Approximate values from a learned model for known or invented materials

compound; space group; case; theory; surface energy per unit area [J/m^2]
FeZrP; P-62m; (11-21) surface; ML-DFT (r2SCAN); 1.77